Estimated by a model fitted to DFT

hexagonal TiB2 (10-11) deposited on Heusler Co2FeSi (100)
functional: ML-predicted r2SCAN+rVV10
separation work: 4.38 J/m2

cubic Sc3InN (110) deposited on rhombohedral RbYS2 (10-14)
functional: ML-predicted r2SCAN+rVV10
remark: this method failed a lab check: work of separation
separation work: 0.98 J/m2

cubic MgAu (100) deposited on tetragonal Ta3B2 (111)
functional: ML-predicted r2SCAN+rVV10
separation work: 3.1 J/m2

CrB-type TaB (001) deposited on hexagonal Re (10-11)
functional: ML-predicted r2SCAN+rVV10
separation work: 5.77 J/m2

P63/mmc Ti3Al(0001) on Fm-3m NaBr(100)
functional: ML-predicted r2SCAN+rVV10
remark: this method failed a lab check: work of separation
separation work: 0.58 J/m2

tetragonal BaTiO3 (210) deposited on cubic CsAu (110)
functional: ML-predicted r2SCAN+rVV10
separation work: 0.81 J/m2

B2 TiTc (110) deposited on rhombohedral RbPrSe2 (10-14)
functional: ML-predicted r2SCAN+rVV10
remark: this method failed a lab check: work of separation
separation work: 1.58 J/m2

Pna21 CdP2(110) on Pm-3m Sr3BiN(110)
functional: ML-predicted r2SCAN+rVV10
separation work: 0.93 J/m2